Rough figures, taken from calculations and perturbed at random.

The approximate r2SCAN+rVV10 with HSE06 band edges value of the valence-band edge of MoTeS above that of PtSeTe for a PtSeTe/MoTeS heterobilayer (remark: unreliable, as it has next to no gap; this method failed a lab check: barrier for holes) is -1.05 eV.
Density functional theory with approximate r2SCAN+rVV10 with HSE06 band edges puts the valence-band edge of WS2 above that of MoTeSe for a MoTeSe/WS2 heterobilayer (remark: this method failed a lab check: barrier for holes) at -0.2 eV.
Result for a MoxW1−xTe2 (x = 0.25)/MoS2 heterobilayer (remark: this method failed a lab check: barrier for holes), approximate r2SCAN+rVV10 with HSE06 band edges level, valence-band edge of MoS2 above that of Mo0.25W0.75Te2: -1.37 eV.
Result for an In2Se3-oct/HfSeS heterobilayer (remark: this method failed a lab check: barrier for holes), approximate r2SCAN+rVV10 with HSE06 band edges level, valence-band edge of HfSeS above that of In2Se3-oct: 0.8 eV.
When PdSe2 on PtSe2 (remark: this method failed a lab check: barrier for holes) is treated with approximate r2SCAN+rVV10 with HSE06 band edges, the valence-band edge of PtSe2 above that of PdSe2 is about -0.34 eV.
With the approximate r2SCAN+rVV10 with HSE06 band edges functional, the valence-band edge of GaS above that of PtTe2 for a PtTe2/GaS heterobilayer (remark: this method failed a lab check: barrier for holes) works out to -2.41 eV.
If you need the valence-band edge of BiI3 above that of SrFI for a SrFI/BiI3 heterobilayer (remark: this method failed a lab check: barrier for holes), approximate r2SCAN+rVV10 with HSE06 band edges gives -0.5 eV.
Applied to a WSSe/MoSeS heterobilayer (remark: this method failed a lab check: barrier for holes), approximate r2SCAN+rVV10 with HSE06 band edges gives the valence-band edge of MoSeS above that of WSSe as about -0.85 eV.
Turning to a MoxW1−xSe2 (x = 0.5)/MoS2 heterobilayer (remark: this method failed a lab check: barrier for holes), the approximate r2SCAN+rVV10 with HSE06 band edges valence-band edge of MoS2 above that of Mo0.5W0.5Se2 amounts to -1.1 eV.
If approximate r2SCAN+rVV10 with HSE06 band edges is used for a LaOBr/BiOBr heterobilayer (remark: this method failed a lab check: barrier for holes), the resulting valence-band edge of BiOBr above that of LaOBr is about 0.26 eV.
Using approximate r2SCAN+rVV10 with HSE06 band edges, we find that the valence-band edge of BiITe above that of InSe for an InSe/BiITe heterobilayer (remark: this method failed a lab check: barrier for holes) is about 0.96 eV.
This section concerns a WTe2/WS2 heterobilayer (remark: this method failed a lab check: barrier for holes), whose valence-band edge of WS2 above that of WTe2 in approximate r2SCAN+rVV10 with HSE06 band edges is about -1.1 eV.
Note that the approximate r2SCAN+rVV10 with HSE06 band edges valence-band edge of HfSeS above that of HfSe2 for HfSe2 on HfSeS (remark: this method failed a lab check: barrier for holes) is about -0.2 eV.
According to approximate r2SCAN+rVV10 with HSE06 band edges, the valence-band edge of BiOBr above that of SnS for a SnS/BiOBr heterobilayer (remark: this method failed a lab check: barrier for holes) equals -2.6 eV.
In approximate r2SCAN+rVV10 with HSE06 band edges, the valence-band edge of WSe2 above that of PtSeTe associated with a PtSeTe/WSe2 heterobilayer (remark: this method failed a lab check: barrier for holes) is -0.75 eV.
The approximate r2SCAN+rVV10 with HSE06 band edges functional places the valence-band edge of MoTe2 above that of BiOCl for a BiOCl/MoTe2 heterobilayer (remark: this method failed a lab check: barrier for holes) at about 3.05 eV.
